Surrogate-model predictions

When a Cu₂SnTe₃(121) (Imm2)/TaO₂(101) (P4₂/mnm) stack is calculated with ML-estimated r2SCAN+rVV10, the W_sep is 1.2 J/m². We ran ML-estimated r2SCAN+rVV10 on Fm-3m CoSi2(111) on Fm-3m Rb2PbCl6(111) (remark: this method failed a lab check: work of separation) and found that its W_sep is 1.3 J/m². We ran ML-estimated r2SCAN+rVV10 on a PdSi(111) (Pnma)/Ir₄Si₅(100) (P2₁/m) stack and found that its W_sep is 2.7 J/m². We ran ML-estimated r2SCAN+rVV10 on a TlI(010) (Cmcm)/HfS₃(001) (P2₁/m) stack and found that its W_sep is 0.3 J/m². We ran ML-estimated r2SCAN+rVV10 on a Cs₂HgO₂(001) (I4/mmm)/HfPdSn(100) (F4̄3m) stack and found that its W_sep is 0.8 J/m². We ran ML-estimated r2SCAN+rVV10 on P3121 Te(10-10) on Immm K2PtS2(011) and found that its W_sep is 0.4 J/m². We ran ML-estimated r2SCAN+rVV10 on a SbI₃(101̄1) (R3̄)/Cu₂ZnGeS₄(001) (I4̄2m) stack and found that its W_sep is 0.3 J/m². When R3m NiS(11-20) on Fm-3m PbF2(111) is calculated with ML-estimated r2SCAN+rVV10 (remark: this method failed a lab check: work of separation), the W_sep is 0.5 J/m².